Machine-learning estimates, not calculations

R-3c aluminum fluoride (10-14) on P63mc cadmium sulfide (11-20) was studied in ML-predicted r²SCAN+rVV10, where its work of separation (WoS) equals 0.72 J/m².

Pbcn divanadium carbide (010) on P63/mmc dihafnium sulfide (0001) was studied in ML-predicted r²SCAN+rVV10, where its work of separation (WoS) equals 4.66 J/m².

C2221 barium metaniobate (021) on F-43m zinc selenide (100) was studied in ML-predicted r²SCAN+rVV10, where its work of separation (WoS) equals 0.54 J/m².

Pm-3m TiRu(100) on Pm-3m SrHg(100) was studied in ML-predicted r²SCAN+rVV10, where its work of separation (WoS) equals 2.34 J/m².

Within ML-predicted r²SCAN+rVV10, Fd-3m YPt2(111) on Fd-3m YRh2(111) is found to have a work of separation (WoS) of 4.4 J/m².

the ruthenium aluminide (110)/FeB-structured hafnium monosilicide (210) interface was studied in ML-predicted r²SCAN+rVV10 (remark: this method has passed no lab check, and failed one on pairs that react), where its interfacial cleavage energy equals 3.85 J/m².

Pm-3m Ni3Ge(110) on I-43d Cu15Si4(110) was studied in ML-predicted r²SCAN+rVV10, where its work of separation (WoS) equals 4.36 J/m².

Im-3m vanadium(100) on Pm-3m TbZn(100) was studied in ML-predicted r²SCAN+rVV10, where its work of separation (WoS) equals 3.29 J/m².